Task: estimate the ML-r2SCAN with HSE06 band edges result for the ScB2/Si (001) interface, with interfacial C (remark: this method failed a lab check).
Answer: Schottky barrier height for electrons 0.3 eV

Q: What does ML-r2SCAN with HSE06 band edges give for the Mg/N-terminated diamond (110) interface (remark: this method failed a lab check)?
A: The Schottky barrier height for electrons is 2.4 eV.

Q: What does ML-r2SCAN with HSE06 band edges give for the PdAs2/AlGaAs2 (110) interface (remark: this method failed a lab check)?
A: The Schottky barrier height for electrons is 1.1 eV.

Task: estimate the ML-r2SCAN with HSE06 band edges result for ScCu2Ga on AlGaN2(10-10) (remark: this method failed a lab check).
Answer: Schottky barrier height for electrons 1.7 eV

Q: What does ML-r2SCAN with HSE06 band edges give for the Sc2Sb/3C-SiC (001) interface (remark: this method failed a lab check)?
A: The Schottky barrier height for electrons is 0.2 eV.

Task: estimate the ML-r2SCAN with HSE06 band edges result for the YIr/AlGaAs2 (001) interface (remark: this method failed a lab check).
Answer: Schottky barrier height for electrons 0.6 eV

Q: What does ML-r2SCAN with HSE06 band edges give for the Rh2Ge/α-Ga2O3 (0001) interface (remark: this method failed a lab check)?
A: The Schottky barrier height for electrons is 1.5 eV.

Task: estimate the ML-r2SCAN with HSE06 band edges result for the ReSi/GaSb (001) interface (remark: this method failed a lab check).
Answer: Schottky barrier height for electrons 0.4 eV

Task: estimate the ML-r2SCAN with HSE06 band edges result for LaZn5 on AlN(000-1) (remark: this method failed a lab check).
Answer: Schottky barrier height for electrons 2.9 eV

Task: estimate the ML-r2SCAN with HSE06 band edges result for the YRh5/InAs (001) interface (remark: this method failed a lab check).
Answer: Schottky barrier height for electrons -0.5 eV

Task: estimate the ML-r2SCAN with HSE06 band edges result for the Cr3Si/AlGaN2 (000-1) interface (remark: this method failed a lab check).
Answer: Schottky barrier height for electrons 1.6 eV

Task: estimate the ML-r2SCAN with HSE06 band edges result for the Sc3CoC4/3C-SiC (001) interface (remark: this method failed a lab check).
Answer: Schottky barrier height for electrons 0.3 eV